Estimates, from a fitted model

Columns: ML-estimated θ_D [kelvins]; ML-estimated bulk modulus [GPa]; ML-estimated Young's modulus [GPa]; ML-estimated mean atomic volume [Å³]
SrEu2Sb2 | 195 37 58 36.0
Er2Ni2Al | 271 90 108 18.40
Hf2Fe0.4Ag0.6 | 231 120 141 19.63
GdRhPb5 | 142 58 54 26.3
Mg0.9Fe0.1Pd1.25Sb | 245 90 84 19.08
Sr2B5Ir3 | 359 160 193 14.60
VCoB | 672 270 394 9.58
Sr0.48Pb0.52Se | 204 45 65 29.8
P1.6As0.4Se3 | 171 18 27.1 25.9
DyTlCu4 | 274 100 129 15.72
YCu2Gd2Te2O4 | 263 80 92 17.33
V2Co | 443 200 186 12.65
DyFe4Si12 | 656 150 270 13.55
Na0.42Al0.98Si1.58Ga0.014 (space group P4/nmm) | 434 66 76 19.89
ordered ZrSe0.5S0.5 | 326 120 148 19.21
SrNb2As2 | 262 80 114 21.4
CaCu2As2 (space group I4/mmm) | 279 73 82 17.73
BGa8Pt4 | 263 150 128 15.53
SnW3 | 348 260 315 16.46
Ni(BiS2)2 (space group Pnma) | 216 43 57 22.0
GeBi4Se7 | 176 45 54 27.3
CaPtSn4 | 210 72 72 23.9
Cr0.968B0.242Te2 | 193 40 51 24.4
GdBiIr | 193 110 117 23.1